R-3 Mo3Te4(10-11) on C2/c PrNbO4(110)
functional: ML-r2SCAN+rVV10 with HSE06 band edges
remark: this method failed a lab check; 4f levels left out
electron barrier: 3.18 eV

I4/mmm NbGa3(112) on F-43m AlSb(111)A, fit 3
functional: ML-r2SCAN+rVV10 with HSE06 band edges
remark: this method failed a lab check
electron barrier: 0.98 eV

tetragonal CoPt(001) on a cubic BaO(100) substrate
functional: ML-r2SCAN+rVV10 with HSE06 band edges
remark: this method failed a lab check
electron barrier: 0.85 eV

tetragonal MnGa(001) on an orthorhombic SiS2(110) substrate, coincidence cell 3
functional: ML-r2SCAN+rVV10 with HSE06 band edges
remark: this method failed a lab check
electron barrier: 1.48 eV

L12 VRh3(100) on a rhombohedral LaCuO2(01-12) substrate
functional: ML-r2SCAN+rVV10 with HSE06 band edges
remark: this method failed a lab check
electron barrier: 1.34 eV

P63/mmc Sr(10-11) on P212121 Rb2S5(001)
functional: ML-r2SCAN+rVV10 with HSE06 band edges
remark: this method failed a lab check
electron barrier: 0.89 eV

orthorhombic Hf3AlN(010) on a cubic KCl(100) substrate
functional: ML-r2SCAN+rVV10 with HSE06 band edges
remark: this method failed a lab check
electron barrier: 0.64 eV

marcasite-type CuSe2(101) on a palmierite-type Sr3V2O8(0001) substrate
functional: ML-r2SCAN+rVV10 with HSE06 band edges
remark: this method failed a lab check
electron barrier: 4.21 eV

P63/mmc Ti2AlN(0001) on Pnma SrSnO3(001)
functional: ML-r2SCAN+rVV10 with HSE06 band edges
remark: this method failed a lab check
electron barrier: -0.24 eV

hexagonal WN(10-12) on an orthorhombic Ba2ZnBi2(010) substrate
functional: ML-r2SCAN+rVV10 with HSE06 band edges
remark: this method failed a lab check
electron barrier: 0.12 eV

fcc Au(111) on an orthorhombic Sr2In2O5(100) substrate
functional: ML-r2SCAN+rVV10 with HSE06 band edges
remark: this method failed a lab check
electron barrier: 1.66 eV

Im-3m W(100) on P21/c NdSe2(100)
functional: ML-r2SCAN+rVV10 with HSE06 band edges
remark: this method failed a lab check; 4f levels left out
electron barrier: -0.17 eV

fcc Au(111) on a trirutile MgSb2O6(100) substrate
functional: ML-r2SCAN+rVV10 with HSE06 band edges
remark: this method failed a lab check
electron barrier: 0.18 eV

trigonal TiTe2(0001) on a monoclinic MgMoO4(110) substrate
functional: ML-r2SCAN+rVV10 with HSE06 band edges
remark: this method failed a lab check
electron barrier: 2.17 eV

orthorhombic CaAg(001) on a tetragonal CaHCl(001) substrate
functional: ML-r2SCAN+rVV10 with HSE06 band edges
remark: this method failed a lab check
electron barrier: 0.64 eV

cubic V3Sn(100) on a B1 NaI(100) substrate
functional: ML-r2SCAN+rVV10 with HSE06 band edges
remark: this method failed a lab check
electron barrier: 1.32 eV

rutile IrO2(100) on a rhombohedral GaF3(01-12) substrate
functional: ML-r2SCAN+rVV10 with HSE06 band edges
remark: this method failed a lab check
electron barrier: 2.60 eV

P63/mmc Be(10-10) on I-42d CuGaTe2(110)
functional: ML-r2SCAN+rVV10 with HSE06 band edges
remark: this method failed a lab check
electron barrier: 0.66 eV

α-MoB(001) on a monoclinic BeP2(11-1) substrate
functional: ML-r2SCAN+rVV10 with HSE06 band edges
remark: this method failed a lab check
electron barrier: 0.77 eV

cubic TaC(100) on a cubic Li2S(111) substrate
functional: ML-r2SCAN+rVV10 with HSE06 band edges
remark: this method failed a lab check
electron barrier: 1.80 eV

WC-type MoP(10-10) on a hexagonal CdSe(10-10) substrate
functional: ML-r2SCAN+rVV10 with HSE06 band edges
remark: this method failed a lab check
electron barrier: 0.19 eV

fcc Ni(111) on a cubic NaF(100) substrate
functional: ML-r2SCAN+rVV10 with HSE06 band edges
remark: this method failed a lab check
electron barrier: 3.63 eV

cubic Ni3Ge(110) on a rhombohedral Ba3Nb2O8(01-15) substrate
functional: ML-r2SCAN+rVV10 with HSE06 band edges
remark: this method failed a lab check
electron barrier: 2.02 eV

WC-type MoP(10-11) on a cubic SrSe(100) substrate
functional: ML-r2SCAN+rVV10 with HSE06 band edges
remark: this method failed a lab check
electron barrier: 0.88 eV

tetragonal MoSi2(101) on an orthorhombic AlO2H(100) substrate, coincidence cell 2
functional: ML-r2SCAN+rVV10 with HSE06 band edges
remark: this method failed a lab check
electron barrier: 3.79 eV

cubic LuPd(110) on an orthorhombic GeS(100) substrate
functional: ML-r2SCAN+rVV10 with HSE06 band edges
remark: this method failed a lab check
electron barrier: 0.59 eV

hexagonal Hf2S(0001) on a SiO2(101) [P41212] substrate
functional: ML-r2SCAN+rVV10 with HSE06 band edges
remark: this method failed a lab check
electron barrier: 2.27 eV

cubic YMg(111) on an enargite-type Cu3PSe4(010) substrate
functional: ML-r2SCAN+rVV10 with HSE06 band edges
remark: this method failed a lab check
electron barrier: 0.50 eV

orthorhombic V6Si5(011) on a pyroxene-type BiGaO3(010) substrate
functional: ML-r2SCAN+rVV10 with HSE06 band edges
remark: this method failed a lab check
electron barrier: 0.39 eV

bcc Cr(110) on an α-BiNbO4(010) substrate
functional: ML-r2SCAN+rVV10 with HSE06 band edges
remark: this method failed a lab check
electron barrier: 1.05 eV

hexagonal Ru(0001) on a cubic BaF2(110) substrate, coincidence cell 3
functional: ML-r2SCAN+rVV10 with HSE06 band edges
remark: this method failed a lab check
electron barrier: 3.24 eV

hexagonal Mg(0001) on a cubic MgSe2(100) substrate
functional: ML-r2SCAN+rVV10 with HSE06 band edges
remark: this method failed a lab check
electron barrier: 1.47 eV